Surrogate-model predictions

Task: estimate the ML-predicted r2SCAN+rVV10 result for Fm-3m NbN(100) on R-3m NaRhO2(10-14) (remark: this method failed a lab check: work of separation).
Answer: ideal work of separation (W_sep) 2.65 J/m2

Q: What does ML-predicted r2SCAN+rVV10 give for P-3m1 Ag2BaS2(0001) on P-3m1 Sm2O2S(0001)?
A: The ideal work of separation (W_sep) is 0.62 J/m2.

Q: What does ML-predicted r2SCAN+rVV10 give for the hexagonal Hf5Al3N(10-10)/α-ZnAl2S4(110) interface (remark: this method failed a lab check: work of separation)?
A: The ideal work of separation (W_sep) is 1.55 J/m2.

Q: What does ML-predicted r2SCAN+rVV10 give for CuAu(101) on LaOBr(001) (matlockite structure) (remark: this method failed a lab check: a work of adhesion's change between two substrates)?
A: The separation work is 0.41 J/m2.